Surrogate-model predictions for known or invented materials (not first-principles results):

ML-r2SCAN+rVV10 run on monoclinic Y2MoO6(100)/cubic InAs(110) finished: potential step due to the interface dipole = -0.4 eV
ML-r2SCAN+rVV10 run on trigonal SiO2(01-11)/tetragonal Zn3P2(001) finished: potential step due to the interface dipole = 2.1 eV
ML-r2SCAN+rVV10 run on orthorhombic Ag2GeS3(110)/tetragonal CuInSe2(110) finished: potential step due to the interface dipole = 0.3 eV
ML-r2SCAN+rVV10 run on hexagonal Pd2Si(10-10)/cubic Ca3BiN(110) finished: potential step due to the interface dipole = 2.9 eV
ML-r2SCAN+rVV10 run on hexagonal CuS(0001)/rhombohedral GaGeTe(0001) finished: potential step due to the interface dipole = -0.1 eV
ML-r2SCAN+rVV10 run on orthorhombic ZrO2(100)/orthorhombic InBr(010), lattice match 2 finished: potential step due to the interface dipole = 0.4 eV
ML-r2SCAN+rVV10 run on orthorhombic CaNb2O4(010)/monoclinic LaTaO4(100) finished: potential step due to the interface dipole = -0.1 eV
ML-r2SCAN+rVV10 run on Imma SiB3(110) on Fm-3m PbSe(100), fit 2 finished: potential step due to the interface dipole = 0.3 eV
ML-r2SCAN+rVV10 run on tetragonal MgSiAs2(001)/cubic InSb(110) finished: potential step due to the interface dipole = 0.6 eV
ML-r2SCAN+rVV10 run on cubic ZrC(100)/tetragonal Cu2ZnSnSe4(100) finished: potential step due to the interface dipole = -0.8 eV
ML-r2SCAN+rVV10 run on cubic NiAl(110)/trigonal CaSb2O6(10-12) finished: potential step due to the interface dipole = 0.2 eV
ML-r2SCAN+rVV10 run on hexagonal NbN(10-11)/tetragonal ZnSnAs2(110) finished: potential step due to the interface dipole = -0.9 eV
ML-r2SCAN+rVV10 run on tetragonal YB4(100)/tetragonal CuInSe2(101) finished: potential step due to the interface dipole = -1.3 eV
ML-r2SCAN+rVV10 run on R-3c AlF3(01-12) on R-3c Al2O3(01-12), fit 4 finished: potential step due to the interface dipole = 2.5 eV
ML-r2SCAN+rVV10 run on monoclinic Nb2O5(100)/rhombohedral CaCN2(01-12) finished: potential step due to the interface dipole = 1.3 eV
ML-r2SCAN+rVV10 run on cubic BaTe(100)/hexagonal MnTe(10-12) finished: potential step due to the interface dipole = -1.1 eV
ML-r2SCAN+rVV10 run on cubic NaCl(100)/trigonal BaSb2O6(10-12) finished: potential step due to the interface dipole = -0.8 eV
ML-r2SCAN+rVV10 run on P-1 Nb2Se9(001) on I-42d SiO2(001) finished: potential step due to the interface dipole = -2.1 eV
ML-r2SCAN+rVV10 run on Fm-3m ZrN(100) on Pm-3m Ca3PN(100), fit 3 finished: potential step due to the interface dipole = 0.3 eV
ML-r2SCAN+rVV10 run on hexagonal LaZn5(10-10)/cubic BN(110) finished: potential step due to the interface dipole = -1.0 eV
ML-r2SCAN+rVV10 run on cubic MgO(100)/cubic MnO(100) finished: potential step due to the interface dipole = -0.6 eV
ML-r2SCAN+rVV10 run on P42/mnm FeGa3(001) on P-4m2 InGaAs2(001) [zincblende (100)] finished: potential step due to the interface dipole = -0.2 eV
ML-r2SCAN+rVV10 run on cubic Pd(100)/orthorhombic Bi2TeO5(100) finished: potential step due to the interface dipole = 0.8 eV
ML-r2SCAN+rVV10 run on tetragonal W2B(101)/cubic DyNiSb(110) finished: potential step due to the interface dipole = 0.8 eV